compound, space group, system, theory, antisite pair formation energy (nearby sites) [eV]
Mo₂(PO₄)₃, P1̄, "Mo–P antisite pair, charge: 0", ML-r2SCAN+U, 1.67
Mn2SeS4, P4122, "Se and Mn on each other's sites, charge: 0", ML-DFT (r2SCAN), 1.88
TaPt, P6̄m2, "Pt–Ta antisite pair, charge: 0", ML-DFT (r2SCAN), 1.84
PdCd3, Pm-3m, "Cd and Pd on each other's sites, charge: 0", ML-DFT (r2SCAN), 0.49